Estimates for ideal, clean interfaces

## IrO2(100) covered by Ti3B4(001)
estimated r²SCAN+rVV10 results
interfacial work of separation: 5.5 J/m^2